| Compound | Symmetry | System | Functional | Remark | Result |
|---|---|---|---|---|---|
| (001)-oriented monoclinic TaAlO4 surface | No. 12 | from the bulk band edges | ML-r²SCAN+U | - | ionisation energy 7.48 eV |
| tetragonal WVNb14 | No. 123 | W–V antisite pair, charge: 0 | ML-DFT-r2SCAN | - | antisite pair formation energy (nearby sites) -0.21 eV |
| a-Ag0.05As0.38Se0.57 | - | - | ML-r²SCAN+rVV10 | a learned potential made the glass | mass density (ρ) 4.72 g/cm3 |
| (001)-oriented tetragonal Mn2BaSb2 surface | No. 139 | - | ML-DFT-r2SCAN | - | surface energy 0.59 J m-2 |
| amorphous Al57Pt43 oxynitride with 42% N | - | - | ML-r²SCAN+rVV10 | a learned potential made the glass | mass density (ρ) 6.43 g/cm3 |
| Zr3Si2/SiGe(001) metal-semiconductor junction | - | - | ML-r²SCAN with HSE06 band edges | this method failed a lab check | electron Schottky barrier 0.46 eV |
| CaSeO4 | I41/a | C on O's site | ML-DD-RSH-CAM | further charges may be stable | charge-state transition level (0/-1) referenced to the VBM 5.65 eV |
| monoclinic Sb2S3O12 | No. 14 | Ti_Sb defect | ML-DFT-HSE06 | further charges may be stable | charge-state transition level (+1/0) referenced to the VBM 2.65 eV |